Estimated by a model fitted to DFT

{"formula": "rutile TiO2", "sg": "No. 136", "case": "vanadium in an interstitial position next to Cl in an interstitial position", "xc": "ML-estimated HSE", "pairing energy for neutral pair from neutral constituents (energy released on pairing) [eV]": 0.66}
{"formula": "diamond cubic Si", "case": "vanadium in an interstitial position next to Li in an interstitial position", "xc": "surrogate HSE", "remark": "shallow levels aren't counted", "(2+/+) level's depth below the conduction band minimum [eV]": 0.61}
{"formula": "β-Ga2O3", "sg": "C2/m", "case": "La on Ga's site next to interstitial vanadium (V, which isn't a vacancy)", "xc": "surrogate HSE", "remark": "shallow levels aren't counted", "(3+/2+) level relative to the valence band maximum [eV]": 1.92}
{"formula": "zinc-blende ZnSe", "sg": "F-43m", "case": "Mg on Zn's site next to Te on Se's site", "xc": "ML-predicted HSE", "pairing energy for neutral pair from neutral constituents (energy released on pairing) [eV]": 0.06}
{"formula": "BN", "sg": "P63/mmc", "case": "Ru migration by the interstitial mechanism, hexagonal, charge 0", "xc": "ML-estimated HSE", "migration barrier [eV]": 0.37}
{"formula": "Si2N2O", "sg": "Cmc21", "case": "Ag on Si's site next to Fe on Si's site", "xc": "ML-predicted HSE", "remark": "shallow levels aren't counted", "(2−/3−) level relative to the valence band maximum [eV]": 3.23}
{"formula": "ordered Hf0.5Zr0.5O2", "sg": "No. 7", "case": "Be_i-Ga_Zr pair, compositionally ordered alloy", "xc": "ML-HSE", "pairing energy for Ga_Zr[0] + Be_i[2+] ⇌ (Ga_Zr–Be_i)[2+] (energy released on pairing) [eV]": 0.61}
{"formula": "3C-SiC", "case": "I–vacancy pair moving on the C sublattice, q = +1", "xc": "surrogate HSE", "migration barrier [eV]": 5.79}
{"formula": "alpha-Al2O3", "sg": "No. 167", "case": "Zn_Al-Sn_Al pair", "xc": "ML-predicted HSE", "pairing energy for Fermi level at the conduction band minimum (energy released on pairing) [eV]": -0.3}
{"formula": "monoclinic ZrO2", "case": "N_i-F_i pair", "xc": "ML-HSE", "remark": "shallow levels aren't counted", "(3+/2+) level relative to the valence band maximum [eV]": 0.53}
{"formula": "zinc-blende ZnTe", "case": "C–vacancy pair moving on the Te sublattice, q = 0", "xc": "ML-estimated r²SCAN", "migration barrier [eV]": 1.9}
{"formula": "wurtzite GaN", "sg": "No. 186", "case": "Si_N-Na_Ga pair", "xc": "estimated HSE", "remark": "shallow levels aren't counted", "(5+/4+) level relative to the valence band maximum [eV]": 0.29}